{"formula": "amorphous SiO₂–Al₂O₃–TiO₂ (59 mol% SiO₂, 15.6 mol% Al₂O₃, 25.4 mol% TiO₂)", "xc": "ML-r2SCAN+rVV10", "remark": "a learned potential made the glass", "mass density [g cm⁻³]": 2.67}
{"formula": "Co₂PrSn", "sg": "Pmma, orthorhombic", "case": "(001) slab", "xc": "ML-r2SCAN", "vacuum work function [eV]": 3.66}